Machine-learning estimates, not calculations

{"formula": "P-6m2 LiPd(10-11) on top of R-3m Y2C(0001)", "xc": "ML-predicted r2SCAN+rVV10", "interface separation energy [J m⁻²]": 2.22}
{"formula": "P63/m Ti3Se4(10-10) on P-6m2 ZrTe(10-10)", "xc": "ML-predicted r2SCAN+rVV10", "interface separation energy [J m⁻²]": 0.89}